Surrogate-model predictions

A complex of a vacancy on the Ga sublattice and Si occupying one Ga site at nearest-neighbour separation in wurtzite GaN (space group P63mc) was studied in ML-estimated HSE06, where its stabilization energy of the pair in Si_Ga(+1) + v_Ga(-2) → Si_Ga–v_Ga(-1) equals 1.23 eV.